{"compound": "Li5AlSi2O8", "space_group": "Pc", "system": "Ge on Al's site", "method": "ML-DFT-HSE06", "remark": "further charges may be stable", "acceptor ionization energy (0/1−) [eV]": 5.20}
{"compound": "monoclinic CsPdSe", "space_group": "P2_1/c", "system": "vacancy on the Se sublattice (VSe)", "method": "ML-DD-RSH-CAM", "remark": "further charges may be stable", "acceptor ionization energy (0/1−) [eV]": 1.32}
{"compound": "monoclinic Rb2Bi2(SeO3)3F2", "space_group": "Cm", "system": "N incorporated on the O sublattice (NO)", "method": "ML-DFT-HSE06", "remark": "further charges may be stable", "acceptor ionization energy (0/1−) [eV]": 1.47}
{"compound": "tetragonal Cu2ZnSiS4", "space_group": "I-42m", "system": "Li incorporated on the Zn sublattice (LiZn)", "method": "ML-DD-RSH-CAM", "remark": "further charges may be stable", "acceptor ionization energy (0/1−) [eV]": 0.42}
{"compound": "monoclinic Y5ScN6", "space_group": "C2/m", "system": "Mg incorporated on the Sc sublattice (MgSc)", "method": "ML-DD-RSH-CAM", "remark": "further charges may be stable", "acceptor ionization energy (0/1−) [eV]": 0.00}
{"compound": "orthorhombic Co2ZnGeS4", "space_group": "Pmn2_1", "system": "vacancy on the Co sublattice (VCo)", "method": "ML-DD-RSH-CAM", "remark": "further charges may be stable", "acceptor ionization energy (0/1−) [eV]": 0.87}
{"compound": "CaZnTe2", "space_group": "P-4m2", "system": "Zn on Te's site", "method": "ML-DD-RSH-CAM", "remark": "further charges may be stable", "acceptor ionization energy (0/1−) [eV]": 2.38}
{"compound": "tetragonal Mg2GeSiP4", "space_group": "I-4", "system": "Li incorporated on the Mg sublattice (LiMg)", "method": "ML-DFT-HSE06", "remark": "further charges may be stable", "acceptor ionization energy (0/1−) [eV]": 0.19}